Properties predicted by machine learning for real and hypothetical materials

- Cs2La2US6 in C2/m, monoclinic: ML-r²SCAN+rVV10 m_e* 10.5 mₑ
- Sr2Ta2Al4O13 in Pbcm, orthorhombic: ML-r²SCAN m_e* 3.4 mₑ
- strontium hexafluorozirconate in Fm-3m, cubic: ML-r²SCAN m_e* 4.0 mₑ
- C12H10Cl3N3O2 in P-1: ML-r²SCAN+rVV10 m_e* 7.0 mₑ